crystal & space group & theory & enthalpy of formation [eV atom⁻¹] \\
\hline
Ba2GeBP2Ru4 & P2/c & ML-r2SCAN & -0.8 \\
LaAlGePt & P-4m2 & ML-r2SCAN & -1.0 \\
ordered Zr₀.₅Ti₀.₅B₂ & Pbam & ML-r2SCAN & -1.0 \\
SrY₈Si₉ & Cmcm & ML-r2SCAN & -0.8 \\
Pb₂Pa₂O₇ & Cc & ML-r2SCAN & -2.9 \\
Ba₂MgSe₄ & C222 & ML-r²SCAN+rVV10 & -1.7 \\
Cs2Eu2Br3F3 & P-1 & ML-r²SCAN+rVV10 & -3.0 \\
Ag₈Zn₄In & C2/m & ML-r2SCAN & 0.0 \\
RaB₂O₄ & C2/c & ML-r²SCAN+rVV10 & -2.9 \\
K₂TiHF₇ & P2₁/m & ML-r2SCAN & -3.2 \\
Yb₂BeO₄ & Fd-3m & ML-r2SCAN & -3.1 \\
Sr₆RuO₇(OH) & I4mm & ML-r2SCAN & -2.6 \\
V₇CrAu₄N₄ & P6₃mc & ML-r2SCAN & -0.7 \\
Ta2STeSe & P3m1 & ML-r²SCAN+rVV10 & -0.8 \\
SrYNi10 & Pmmm & ML-r2SCAN & -0.1 \\
K₆BaPaBO₉ & R-3 & ML-r2SCAN & -2.3 \\
SnSe & Fm-3m & ML-r2SCAN & -0.4 \\
Sc₂NbPt₃ & Cmmm & ML-r2SCAN & -1.0 \\
MnSc₂O₅ & Cc & ML-r²SCAN+U & -3.1 \\
Si₂TeIr₂S₄ & I4₁/a & ML-r²SCAN+rVV10 & -0.6 \\
Mg₂Ru₂As & P4/mbm & ML-r2SCAN & -0.2 \\
ordered BiTe₀.₅Se₂.₅ & Pm & ML-r²SCAN+rVV10 & -0.2 \\
Cs2Li3V3Ag8S14 & I-42m & ML-r²SCAN+rVV10 & -0.8 \\
TlLuCl6 & R-3 & ML-r2SCAN & -1.7 \\